Estimates, from a fitted model

Columns: ML-estimated band gap [eV]; ML-estimated Debye θ [kelvins]; ML-estimated T_m [K]
PSe₄Au = 1.5, 136, 660
N₂S₀.₀₄O₀.₉₆ = 4.4, 176, 190
TeMoO₆ = 2.8, 474, 1200
La₃LiTe₅ = 1.1, 203, 1600
CoNb₃O₈ = 2.2, 512, 1700
Si₂Ru₃O₁₀ = 0.9, 573, 1600
NiPS₂.₃₁Se₀.₆₉ = 1.5, 219, 1000
Co₂.₉Ni₀.₁O₄ = 1.5, 518, 1800